Estimates, from a fitted model

# ML-estimated Debye temperature [kelvin]
Nb0.16Mo0.84B2 = 775
Pb0.64Bi1.36Pd = 148
Sc3Ga = 345
MnBi3Co = 116
S5Si2Mg = 331
BaSiO = 298
LiAg3TeSe = 158
CaCo2Bi3As5 = 249
Mo0.86V0.14 = 452
Fe2Si3Sn2W5 = 363
CrSbSe = 252
PrBi0.98N0.02Ni = 236
SrGeAg = 244
YSn = 281
SrCu2SnSe2S2 (P3221) = 244
KSrMnSeO8 = 301
SrCdGe = 246
BaErAgSe3 = 210
Mg0.016In0.2Ge0.4Pb0.384O = 255
Lu0.47Li0.53MnSi = 377
SrNi2Sb4As13 = 263
Sr2CuTe0.15W0.85O6 = 365
YIO = 223
Ca0.75Sr0.25Pd3P = 238